Estimates, from a fitted model

For each compound: ML-estimated band gap energy [eV]; ML-estimated formation enthalpy [eV/atom]; ML-estimated heat conductivity [W m⁻¹ K⁻¹]; ML-estimated bulk modulus K [GPa]
Dy$_{4}$ZrSe$_{4}$O$_{4}$ 1.2 -3.00 1.7 95
CuSr(CN)$_{4}$ 3.9 -0.06 2.3 34.5
Mo0.89W0.11Te2 (P63/mmc) 1.0 -0.30 15 39.1
Li$_{4.33}$Mn$_{0.67}$TeO$_{6}$ 3.0 -2.02 2.4 95
ZnSn$_{0.97}$Si$_{0.03}$As$_{2}$ (I$\bar{4}$2d, No. 122) 0.72 -0.24 4.5 63
Ba$_{4}$H$_{9}$Br$_{2}$Si (P$\bar{1}$, No. 2) 3.2 -0.93 1.3 27.2
ClCu(TaS3)2 1.1 -0.91 1.7 38.4
NaFeMgMoO₆ 2.1 -2.19 2.9 98
TbMgSbO 1.4 -2.07 3.0 76
TiZn$_{3}$O$_{5}$ 3.3 -2.31 5.3 153
Cr0.59CuGa0.41Se2 1.0 -0.54 1.4 64
LuInO$_{3}$ 3.7 -2.91 12 172
CeTl2Ti2O7 2.4 -2.77 1.3 72
ZnHF 5.2 -1.28 4.0 36.5
Ba$_{4}$Al$_{11}$O$_{20}$F (Cmc2$_{1}$, No. 36) 6.6 -3.49 2.5 106
Si$_{2}$TeSeSCl$_{2}$ 2.5 -0.83 1.2 12.8